formula  symmetry  case  functional  remark  result
C17H12N6O3S2  C2/c  -  ML-r2SCAN+rVV10  -  hole eff. mass 8.3 m_e
amorphous Si34Te66  -  -  an ML model of a learned potential  -  specific mass 4.22 g/cm³
amorphous Si9Ga10Se47Te34  -  -  an ML model of a learned potential  -  specific mass 4.60 g/cm³
amorphous Si0.87Y0.13O1.48N0.303  -  -  ML-DFT-r2SCAN  a learned potential made the glass  predicted electronic gap counting tail states 3.84 eV
Zr24P35Cu18Ti23 glass  -  -  ML-DFT-r2SCAN  a learned potential made the glass  energy of formation -0.82 eV per atom
TiSr6O8  Fm-3m  -  ML-DD-r2SCANH  -  predicted band gap E_g 5.89 eV
amorphous La0.31P0.26Ta0.27Si0.16O0.844N0.844  -  -  ML-r2SCAN+rVV10  a learned potential made the glass  E-modulus 103 GPa
ZnMg4S5  I-4m2  interstitial Mg (Mg_i), in the growth environment that most promotes this defect  ML-r2SCAN with HSE06 band edges  further charges may be stable  defect formation enthalpy with the Fermi energy at midgap 1.48 eV
Ni10Co2Zr9La  Pc  -  ML-DFT-r2SCAN  -  plasma energy 2.25 eV
ZnBeGe2As4  I-4  -  ML-DFT-r2SCAN  -  electron band mass 0.265 m_e
(1 1 0) Pd3Ru2Sb5 surface  Pmn21  -  ML-r2SCAN+rVV10  -  work function 4.81 eV
(1 0 0) Ti2ZnSe4 surface  Fd-3m  -  ML-DFT-r2SCAN  -  E_ad of H using r²SCAN 0.32 eV
amorphous Pt45Hf41Y14 oxide  -  -  ML-DFT-r2SCAN  a learned potential made the glass  ε_s 16.7
rutile-structured SnO2(101)–Cr(110) interface  -  -  ML-r2SCAN+rVV10 with HSE06 band edges  -  n-type Schottky barrier -0.37 eV
U3Ba4O10  C2  -  ML-r2SCAN+U  -  shear modulus 43.0 GPa
Sr2Y2O5  P21/m  -  ML-DFT-r2SCAN  -  formation energy per atom -3.43 eV per atom